Estimated by a model fitted to DFT

ML-r2SCAN+rVV10 gives cubic PtAl(110) on W(110) (Im-3m) a separation work of 4 J/m^2.
ML-r2SCAN+rVV10 predicts that tetragonal Mn2Au(110) on tetragonal Pt2Si(101) has a separation work of 2.6 J/m^2.